| crystal | space group | case | method | result |
|---|---|---|---|---|
| Rh2Co | P63/mmc | - | ML-PBEsol | density 11.6 g/cm^3 |
| GeMo₃Ti₂ | Cmmm, orthorhombic | - | ML-r2SCAN | lowest unscreened intraband plasma energy over electric-field directions 3.90 eV |
| Cl₆Cs₂IrTl | Fm3̄m, cubic | - | ML-r2SCAN+rVV10 shifted to the HSE06 gap | threshold energy for direct absorption of 1 per micrometer 3.54 eV |
| C2H10F10P2Tc2 | C2/c | (100) surface, from the bulk band edges | ML-r2SCAN+rVV10 | electron affinity 3.40 eV |
| Ba₂Li₃N₄Nb | C2/c, monoclinic | - | ML-r2SCAN | density 4.79 g/cm^3 |
| Cs₂OS₂Ti | C2/c, monoclinic | - | ML-r2SCAN shifted to the HSE06 gap | threshold energy for direct absorption of 10 per micrometer 3.50 eV |
| ordered Ta₂.₅Nb₀.₅Rh | P4̄m2, tetragonal | - | ML-r2SCAN | electronic DOS g(E_F) 0.400 per eV per atom |
| Ru2AlSn | P4/mmm | - | ML-r2SCAN | bulk resistivity times mean free path along the axis where the product is largest 12.2 ×10⁻¹⁶ Ω m² |
| Cl₄CuH₂₄N₂Sn₁₆ | C2, monoclinic | - | ML-r2SCAN+rVV10 | bandgap pressure coefficient α_P -66 meV/GPa |
| CuGaLa | Pnma, orthorhombic | (100) slab | ML-r2SCAN | mean in-plane tensile surface stress 1.22 N/m |
| TeAs2WO11 | C2/c | - | ML-r2SCAN | r2SCAN gap without SOC 2.65 eV |
| Zr2VZn6Ir | C2 | - | ML-r2SCAN | lowest unscreened intraband plasma energy over electric-field directions 1.83 eV |